{"compound": "Ni3Ga4Ge4", "space_group": "P-43m", "method": "ML-DFT-r2SCAN", "shear modulus [GPa]": 35.8}
{"compound": "titanium osmium boride (Ti3OsB4)", "space_group": "Amm2", "method": "ML-DFT-r2SCAN", "shear modulus [GPa]": 210}